Ti10Pb3Sb3 (P-62m) by ML-r2SCAN -> permittivity at 633 nm (ε2) 18.6
CoLa$_2$ (C2/m) by ML-r2SCAN -> permittivity at 633 nm (ε2) 25.0
Ga$_2$Hf$_2$In (P4/mbm) by ML-r2SCAN -> permittivity at 633 nm (ε2) 22.1
Ag$_2$BiGa (P2$_1$/m) by ML-r2SCAN -> permittivity at 633 nm (ε2) 24.2
CrGa$_4$ (R-3m) by ML-r2SCAN -> permittivity at 633 nm (ε2) 29.0
CuN$_2$Si (I-42d) by ML-r2SCAN -> permittivity at 633 nm (ε2) 1.7
InLa$_2$ (P-6m2) by ML-r2SCAN -> permittivity at 633 nm (ε2) 22.8
B$_4$VW$_2$ (Immm) by ML-r2SCAN -> permittivity at 633 nm (ε2) 21.7